Estimates, from a fitted model

# ML-estimated room-temperature thermal conductivity [W m⁻¹ K⁻¹]; ML-estimated coefficient of linear thermal expansion [10⁻⁶/K]; ML-estimated bulk modulus [gigapascals]; ML-estimated formation energy [eV/atom]
FeCeOS2 | 2.47, 11.8, 83, -1.99
AlDySb | 15.8, 12.6, 68, -0.82
Cu0.68Ag0.225Au0.075InTe2 | 1.54, 8.5, 41.2, -0.31
CoSeF | 4.23, 13.7, 61, -1.20
Sr2BaAs2 | 1.95, 15.3, 31.2, -1.28
PrSbOs | 5.8, 9.5, 116, -0.63
PtSnNb | 5.2, 9.5, 162, -0.49
ZnLa2S4 | 1.38, 12.6, 64, -2.04
orthorhombic BeAl1.99Cr0.01O4 (space group Pnma) | 30.3, 7.5, 247, -3.43
AlNdMgSe4 | 1.05, 11.7, 50, -1.60
trigonal MoBi2Li3 (space group P-3m1) | 2.26, 21.9, 40.2, -0.27
orthorhombic TiTe5 (space group Cmcm) | 7.9, 14.8, 26.2, -0.38
VGeS3 | 3.44, 12.7, 43.4, -0.78
CrHgCu2Se4 | 1.19, 8.2, 58, -0.36
VNa0.54Tl0.46S2 | 1.49, 16.2, 58, -1.06
Cs2Mn2GePb2O7 | 0.98, 14.4, 42.2, -1.74
Na2Pd3S4 | 2.76, 20.2, 50, -0.70
CsCu16Ag3Ge2S14 | 0.483, 15.0, 66, -0.35
SnBeP2 | 19.3, 5.5, 80, -0.28
Pd5Rb | 32.0, 14.1, 110, -0.02
Mo3O2 | 13.6, 7.6, 264, -0.98
Zn2BaF6 | 2.01, 15.2, 67, -3.17
monoclinic Fe6CsS8Br3 (space group P2_1/c) | 2.15, 19.2, 24.1, -0.72
MgZrO3 (magnesium zirconate) | 7.3, 8.3, 161, -3.52